Output of a DFT surrogate for real and hypothetical materials (not first-principles results).

With ML-r2SCAN, we obtain for lithium permanganate (space group Cmcm) a mean phonon frequency of 417 cm-1.

Calculations on YBIn2 (space group Cmcm) with ML-r2SCAN yield a mean interband ε2 from 800 to 2500 nm of 29.9.